Source of all values: a machine-learned model estimating the named method's output, not calculations or measurements. Some random noise has been added.

For a film of molybdenum(110) on hafnium oxide (111) (baddeleyite structure) with 2.1 fluorine atoms per square nanometre at the interface (remark: not checked against measurements), we find the ML-r2SCAN work of separation to be 1.1 J/m^2.
Using ML-r2SCAN+rVV10, we find that the relaxed work of adhesion for the tungsten(110)/Ta-terminated tantalum nitride (10$\bar{1}$2) (tungsten carbide structure) stack with 1/4 ML of zirconium between the layers (remark: this method has passed no lab check, and failed one on pairs that react) is 4.5 J/m^2.
For the zirconium(0001)/lanthanum oxide (0001) (A-type sesquioxide structure) junction incorporating sulfur impurities at 1.0e15 cm⁻² (remark: not checked against measurements), the work of separation (relaxed, with the impurity staying on whichever surface gives the lower energy) expected from ML-r2SCAN is 1.0 J/m^2.
Going by ML-r2SCAN+rVV10, the relaxed work of separation (impurity left on the energetically preferred surface) for the tantalum(110)/yttrium oxyfluoride (0001) (rhombohedral oxyfluoride structure) junction incorporating 3.2 atoms/nm² of magnesium (remark: this method failed a lab check: a work of adhesion's change between two substrates) should be about 0.67 J/m^2.
For a system consisting of magnesium(0001) on titanium nitride (001) (rock salt structure) with sulfur impurities at 8.1e14 cm⁻² where the two meet (remark: not checked against measurements), the ML-r2SCAN relaxed film-substrate work of separation is 0.43 J/m^2.
ML-r2SCAN predicts the interfacial work of separation for iridium(001) bonded to diniobium carbide (01$\bar{1}$1) (anti-CdI2 structure) with 0.58 ML of fluorine in between (remark: not checked against measurements) to be 0.5 J/m^2.
Q: What is the ML-r2SCAN+rVV10 relaxed work of separation (cost per unit area of detaching the film, with the impurity on the more favourable face) for the nickel monoaluminide (110)/N-terminated tantalum nitride (11$\bar{2}$1) (ε-TaN structure) boundary decorated with a sheet density of 2.9e14 sulfur atoms per cm² (remark: this method has passed no lab check, and failed one on pairs that react)? A: about 1.45 J/m^2.
According to ML-r2SCAN, the relaxed work of separation (cost per unit area of detaching the film, with the impurity on the more favourable face) for the rhodium(001)/lanthanum phosphate (010) (monazite structure) boundary decorated with chromium at a coverage of 0.92 ML (remark: not checked against measurements) equals about 0.7 J/m^2.
This section concerns lanthanum gallate (100) (orthorhombic perovskite structure) covered first with 8.6e14 atoms/cm² of nitrogen and then with copper(111) (remark: this method failed a lab check: a work of adhesion's change between two substrates), whose interfacial work of separation in ML-r2SCAN+rVV10 is 0.4 J/m^2.
System: platinum(111) bonded to zirconia(210) (polar orthorhombic hafnia structure) with oxygen at 0.62 monolayer coverage in between (remark: not checked against measurements); functional: ML-r2SCAN; relaxed work of separation (cost per unit area of detaching the film, with the impurity on the more favourable face): 0.5 J/m^2.
The table lists the ML-r2SCAN+rVV10 work of separation (relaxed, with the impurity staying on whichever surface gives the lower energy) for the tantalum(110)-on-zirconium nitride (001) (rock salt structure) interface carrying a sheet density of 1.2e15 hydrogen atoms per cm² (remark: this method has passed no lab check, and failed one on pairs that react) as 1.7 J/m^2.
This section concerns a layer of lanthanum(111) on a substrate of tantalum carbide (110) (rock salt structure) with 11.9 atoms of chlorine per square nanometre sandwiched between them (remark: this method has passed no lab check, and failed one on pairs that react), whose work of separation (relaxed, with the impurity staying on whichever surface gives the lower energy) in ML-r2SCAN+rVV10 is 2.31 J/m^2.
What does ML-r2SCAN+rVV10 give for the impurity-modified work of separation of an interface holding hydrogen at a dose of 6.1e14 cm^-2 between platinum(111) and lithium niobate (11$\bar{2}$0) (lithium niobate structure) (remark: this method failed a lab check: a work of adhesion's change between two substrates)? 0.9 J/m^2.
